Task: estimate the ML-r²SCAN+rVV10 result for Mo15Sn2Bi2 (space group P4/mmm).
Answer: plasma frequency 3.64 eV